Estimated by a model fitted to DFT

alpha-Al2O3 (R-3c), Sn on Al's site next to interstitial C | ML-DFT-HSE06 | binding energy (positive if they attract) (between neutral defects): 2.04 eV
low quartz (silicon dioxide), complex formed by a substitutional As impurity at the Si site and a K interstitial | surrogate DFT-HSE06 | binding energy (positive if they attract) (Fermi level at the valence band's top): -1.13 eV
4H-silicon carbide, complex formed by a substitutional Ti impurity at the Si site and a substitutional vanadium impurity at the Si site | estimated DFT-HSE06 | binding energy (positive if they attract) (Ti_Si(0) + vanadium_Si(0) → Ti_Si–vanadium_Si(0)): 0.21 eV
h-boron nitride (P63/mmc), complex formed by a substitutional La impurity at the B site and a substitutional Y impurity at the B site | surrogate DFT-HSE06 | binding energy (positive if they attract) (La_B(0) + Y_B(0) → La_B–Y_B(0)): 0.75 eV